Learned estimates of DFT results for possibly hypothetical materials (not simulated directly)

ML-HSE06 + spin-orbit coupling gives the Al0.5625Ga0.4375As0.5Sb0.5/Al0.25Ga0.75As0.0625Sb0.9375 heterojunction, strained to In0.6875Ga0.3125As (001) (remark: this method failed a lab check) a valence band step from Al0.25Ga0.75As0.0625Sb0.9375 to Al0.5625Ga0.4375As0.5Sb0.5 of -0.50 eV. ML-r²SCAN gives VMo2Se4 (#12) (at T = 300 K) a lattice thermal conductivity without isotope scattering of 9.4 W/m-K.